| compound | symmetry | functional | remark | result |
|---|---|---|---|---|
| Nd2Al3Ru4Au3 | P-6m2 | ML-DFT-r2SCAN | - | bulk modulus B0 140 GPa |
| Co(0001)/YPO4(100) interface | - | ML-r²SCAN+rVV10 with HSE06 band edges | - | electron barrier height 3.66 eV |
| LiAuSe2 | P4/mbm | ML-r²SCAN+rVV10 | - | mh 0.87 m_e |
| NaInBr4O12 (2L) | - | ML-r²SCAN+rVV10 | this method failed a lab check | separation energy per unit area 0.531 J m⁻² |